# Values estimated by a neural network for possibly hypothetical materials (not first-principles results)

ML-HSEsol run on HgCd₃Si₄P₈ [P1] finished: ε(0) = 12.0
ML-r2SCAN+rVV10 run on melt-quenched amorphous Ge–Te–Se (13 at.% Ge, 43 at.% Te and 44 at.% Se) (remark: a learned potential made the glass) finished: energy of formation ΔEf = -0.01 eV/atom
ML-r2SCAN run on Ti₄Ga₄NiPd [P4/mbm] finished: compression modulus = 141 GPa
ML-r2SCAN with HSE06 band edges run on BaSi–InAs(110) interface (remark: this method failed a lab check) finished: n-SBH = -0.52 eV
ML-r2SCAN run on Pt6RuSb [Fm-3m] finished: plasma frequency ωp = 3.31 eV
ML-r2SCAN run on TiNi₃Ru₂O(102̄) [Pm] finished: work function = 4.64 eV
ML-r2SCAN run on Ti4CrN5 [I4/m], neutral N vacancy, N-rich finished: ΔEf = 2.50 eV
ML-r2SCAN+rVV10 run on K(110)/corundum-structured Al₂O₃(011̄2) stack (remark: this method failed a lab check) finished: work of separation (WoS) = 0.57 J/m2
ML-PBEsol run on Sr₁₆MoSi₇O₃₂(11̄1) [P1] finished: surface energy = 0.83 J/m2
ML-r2SCAN run on Hf6WCr2 [P6222] finished: plasma frequency ωp = 1.75 eV
ML-HSE06 run on Ca₂Cu₂SiAs [P6̄m2] finished: predicted E_gap = 0.00 eV
ML-r2SCAN with HSE06 band edges run on Ta₂Ni–α-Ga₂O₃(0001) interface (remark: this method failed a lab check) finished: n-SBH = 0.08 eV